Estimates from a network trained on simulations.

Task: estimate the ML-DFT (r2SCAN) result for the neutral point defect V_{B} in B5 Ti2 Zr6 [C2221] (in the boron-rich limit).
Answer: formation energy 2.71 eV

Q: What does ML-DFT (r2SCAN) give for the neutral point defect V_{Zn} in Se1 Zn1 [P63/mmc] (in the zinc-rich limit)?
A: The formation energy is 1.67 eV.

Task: estimate the ML-DFT (r2SCAN) result for the neutral point defect V_{F} in B7 F47 In21 P1 [Cmcm] (in the fluorine-rich limit).
Answer: formation energy 4.96 eV

Q: What does ML-DFT (r2SCAN) give for the neutral point defect V_{N} in N4 Sn1 Ta2 [Cmcm] (in the nitrogen-rich limit)?
A: The formation energy is 1.67 eV.

Task: estimate the ML-hybrid DFT (HSE06) result for a neutral O vacancy in CsNbTeO6 [P4122] (O-rich).
Answer: formation energy 2.21 eV

Task: estimate the ML-DFT (r2SCAN) result for the neutral point defect V_{Ru} in Re1 Ru1 [P-6m2] (in the ruthenium-rich limit).
Answer: formation energy 3.34 eV

Q: What does ML-DFT (r2SCAN) give for the neutral point defect V_{Sr} in Hf1 S3 Sr1 [Pnma] (in the strontium-rich limit)?
A: The formation energy is 7.25 eV.

Task: estimate the ML-DFT (r2SCAN) result for a neutral Ni vacancy in Ni3Sn [I-4] (Ni-rich).
Answer: formation energy 0.40 eV

Task: estimate the ML-DFT (r2SCAN) result for the neutral point defect V_{O} in Ba1 O4 Pd6 [P-6m2] (in the oxygen-rich limit).
Answer: formation energy 1.70 eV

Q: What does ML-r²SCAN+D4 give for the neutral point defect V_{Se} in Cr4 Mg1 Mn1 Se8 [F-43m] (in the selenium-rich limit)?
A: The formation energy is 3.37 eV.

Q: What does ML-HSE06+D3 give for the neutral point defect V_{Se} in Ca1 Hf1 Se6 Te2 [R3] (in the selenium-rich limit)?
A: The formation energy is 1.35 eV.

Q: What does ML-r²SCAN+rVV10 give for a neutral P vacancy in La8PAs4S3 [R-3m] (P-rich)?
A: The formation energy is 4.54 eV.

Q: What does ML-r²SCAN+rVV10 give for the neutral point defect V_{S} in Bi9 Ca2 S15 [P-3m1] (in the sulfur-rich limit)?
A: The formation energy is 1.03 eV.

Q: What does ML-DFT (r2SCAN) give for a neutral Co vacancy in Y3Ni4B4Co3 [I4/mmm] (Co-rich)?
A: The formation energy is 1.60 eV.

Task: estimate the ML-DFT (r2SCAN) result for the neutral point defect V_{Pd} in Fe2 Ni9 Pd6 Re1 [P2/m] (in the palladium-rich limit).
Answer: formation energy 1.41 eV

Task: estimate the ML-r²SCAN+rVV10 result for the neutral point defect V_{Ga} in ordered AuAl0.5Ga0.5 [P21/m] (in the gallium-rich limit).
Answer: formation energy 0.82 eV

Task: estimate the ML-DFT (r2SCAN) result for a neutral C vacancy in LaAu3C3 [P2/m] (C-rich).
Answer: formation energy 1.61 eV

Task: estimate the ML-DFT (r2SCAN) result for a neutral Bi vacancy in La5Ag2Bi [I4/mcm] (Bi-rich).
Answer: formation energy 3.72 eV

Task: estimate the ML-DFT (r2SCAN) result for a neutral Co vacancy in PrCoGe2 [Cmcm] (Co-rich).
Answer: formation energy 0.47 eV

Task: estimate the ML-DFT (r2SCAN) result for a neutral O vacancy in LiAlSiO4 [Pnma] (O-rich).
Answer: formation energy 6.35 eV

Q: What does ML-r²SCAN+rVV10 give for the neutral point defect V_{Te} in Ge1 Li2 Te4 Zn1 [Cmmm] (in the tellurium-rich limit)?
A: The formation energy is 0.95 eV.

Q: What does ML-DFT (r2SCAN) give for the neutral point defect Vac_{W} in Ta3 V1 W1 [C2/m] (in the tungsten-rich limit)?
A: The formation energy is 3.18 eV.

Task: estimate the ML-DFT (r2SCAN) result for the neutral point defect V_{O} in Cu2 O1 Y2 Zr2 [I4/mmm] (in the oxygen-rich limit).
Answer: formation energy 6.48 eV

Q: What does ML-DFT (r2SCAN) give for the neutral point defect Vac_{Ca} in Ca1 Eu2 O8 V2 [R-3m] (in the calcium-rich limit)?
A: The formation energy is 4.03 eV.